* YAuSnTe3 in Pnma: ML-r2SCAN+rVV10 distance to the next conduction band 0.03 eV
* La2O2Se (lanthanum oxyselenide) in Pc: ML-r2SCAN shifted to the HSE06 gap birefringence at 589 nm 0.075
* Pd8Cu2Sn in Immm: ML-DFT (r2SCAN) permittivity at 633 nm (ε2) 20.1
* Ga2NiPt8 in C2/m: ML-DFT (r2SCAN) spin polarisation at Fermi level -19 %
* CaMg3GeN4 in I41/a: ML-DFT (r2SCAN) hole mass (along c) 3.6 m_e
* GdVO4(100) with a TmMg(110) overlayer: ML-r2SCAN+rVV10 shortest distance across 2.04 Å
* In2SbN3 in Pna21: ML-DFT (r2SCAN) density 6.51 g/cm³
* Mn3(AsSe4)2 in P21/c: ML-r2SCAN+U and HSE06 highest polar longitudinal frequency 276 cm-1